# ML estimates for possibly hypothetical materials (not simulated directly)

crystal & symmetry & case & method & remark & transition level ε(0/+) measured from the VBM [eV] \\
\hline
Cu₁₆HfS₃₂Si₇Zn₈ & Cm & Hf-site Pm (Pm_Hf) & ML-hybrid DFT (HSE06) & further charges may be stable; 4f levels left out & 0.01 \\